Surrogate-model predictions

Crystal  Theory  Remark  Work of separation [J m⁻²]
LaPb3(111) (Pm-3m) on a Ba3SnO(111) (Pm-3m) substrate  estimated r2SCAN+rVV10  -  1.28
P63/mmc RhTe(10-10) on P21/m TaSe3(001)  estimated r2SCAN+rVV10  -  0.37
HfIr3(110) (Pm-3m) on an Ag(100) (Fm-3m) substrate  estimated r2SCAN+rVV10  -  3.34
SnO(001) (P4/nmm) on a Nb2Se9(001) (P-1) substrate  estimated r2SCAN+rVV10  -  0.21
YSi(001) (Cmcm) on a LaMg3(110) (Fm-3m) substrate  estimated r2SCAN+rVV10  -  1.66
I4/mmm NbPd3(112) on Fm-3m Ir(110)  estimated r2SCAN+rVV10  -  4.81
NiCl2(0001) (R-3m) on a Ga2O3(100) (C2/m) substrate  estimated r2SCAN+rVV10  -  0.3
Hf5Al3N(10-10) (P63/mcm) on a NdRhO3(001) (Pnma) substrate  estimated r2SCAN+rVV10  this method failed a lab check: work of separation  4.78
GaSe(0001) (P-6m2) on a C(111) (Fd-3m) substrate  estimated r2SCAN+rVV10  -  0.96
Au(001)–Ti-terminated Ti3SiC2(0001) (312 MAX structure) interface  estimated r2SCAN+rVV10  this method has passed no lab check, and failed one on pairs that react  4.57
Na(110) (Im-3m) on a CoSi2(110) (Fm-3m) substrate  estimated r2SCAN+rVV10  -  1.58
MnS(100) (Fm-3m) on a Cu3VS4(110) (P-43m) substrate  estimated r2SCAN+rVV10  -  0.77